Machine-learning estimates, not calculations

When P21/m PbTi3O7(001) on P-3m1 MgBe2N2(0001) is calculated with ML-predicted r2SCAN+rVV10, the ideal work of separation is 1.19 J m⁻².

We ran ML-predicted r2SCAN+rVV10 on a film of NdMg2(111) on Dy(0001) and found that its ideal work of separation is 2.12 J m⁻².

We ran ML-predicted r2SCAN+rVV10 on a film of ScPt3(111) on tetragonal MoO2(100) and found that its ideal work of separation is 2.11 J m⁻².

When a film of ThNi2(0001) on Ti3Se4(10-10) is calculated with ML-predicted r2SCAN+rVV10, the ideal work of separation is 2.15 J m⁻².

When Pmc21 InGaN2(110) [wurtzite (10-10)] on Fm-3m Li2O(111) is calculated with ML-predicted r2SCAN+rVV10, the ideal work of separation is 1.52 J m⁻².

When a film of MoSi2(101) on TiTe2(0001) is calculated with ML-predicted r2SCAN+rVV10, the ideal work of separation is 0.76 J m⁻².

We ran ML-predicted r2SCAN+rVV10 on a film of Nb5Si3(101) on ZrTe(10-11) and found that its ideal work of separation is 3.4 J m⁻².

When a film of GeSb2Te4(0001) on cubic ZrO2(110) is calculated with ML-predicted r2SCAN+rVV10, the ideal work of separation is 0.45 J m⁻².